Values estimated by a neural network for materials that may not exist (not simulated directly):

ML-r²SCAN run on Li9Al2Ga2Ag3Hg12P16 (space group P-1) finished: electronic part of the relative permittivity at the r²SCAN level = 13.0
ML-HSE run on Ca2SiO4 (space group Cmc21) finished: high-frequency relative permittivity = 3.21
ML-r²SCAN run on trigonal BiGaTeO6 (space group P-31c, #163) finished: electronic part of the relative permittivity at the r²SCAN level = 4.66
ML-r2SCAN and HSE06 run on cubic La3Fe5O12 (space group I-43m, #217) finished: high-frequency relative permittivity = 4.50